According to ML-r2SCAN+rVV10 with HSE06 band edges, P4/nmm BiOI(001) on I4/mmm Ca4As2O(001) has a hole barrier from BiOI into Ca4As2O of -2.31 eV.